Estimates, from a fitted model

Columns: ML-estimated Debye θ [K]; ML-estimated enthalpy of formation from the elements [eV/atom]; ML-estimated total thermal conductivity [W/(m K)]
calcium magnesium manganese antimonide Ca₅Mg₆Mn₂Sb₁₀ = 244, -0.73, 2.12
erbium iridium arsenide ErIrAs = 242, -1.07, 5.9
HfZrV (Im-3m) = 188, -0.07, 13.4
tantalum carbide Ta₂₃C₆ = 344, -0.42, 33.7
Fe-Hf compound Fe₀.₉₇Hf₀.₀₃ = 445, 0.00, 33.6
Dy-Ga-In compound DyGa₂In₂ = 211, -0.41, 25.1
LuPtCu4 = 272, -0.38, 33.2
Ba-Ni-Pb compound BaNiPb (P6₃/mmc, no. 194) = 153, -0.38, 1.36
CaCo2Sb4 = 274, -0.39, 5.4
Al5Be2 = 597, -0.02, 117
erbium platinum sulfide ErPtS = 238, -1.50, 10.3
Ga-Sc-Nb compound Ga₃Sc₀.₉₃Nb₀.₀₇ = 304, -0.53, 51
CoAs₂Tc = 386, -0.29, 6.5
Na-Eu-Mn-Bi compound NaEu₃Mn₆Bi₇ = 156, -0.43, 1.58
lanthanum platinum silicide LaPt₁.₂Si₀.₈ = 203, -1.17, 7.6
Ho-Ni-Ga compound Ho₂Ni₂Ga = 268, -0.59, 18.8